ML-r²SCAN with hybrid band edges predicts that the Ga2AsSb/a-Mg2Sc2O5 interface (remark: a learned potential made the glass; this method failed a lab check) has a conduction band discontinuity (insulator relative to the semiconductor) of 2.4 eV.
ML-DFT-r2SCAN gives a neutral O vacancy in Y18Sc6Ge3CO8 (Pm) (O-rich) a defect formation enthalpy ΔHf of 6.5 eV.
ML-DFT-r2SCAN predicts that RuCoBa2O6 (P63/mmc, hexagonal) (at T = 300 K) has an isotopically pure lattice thermal conductivity of 5 W/m-K.
ML-DFT-r2SCAN gives non-crystalline In13Sn50Te37 (remark: a learned potential made the glass) a static dielectric constant of 36.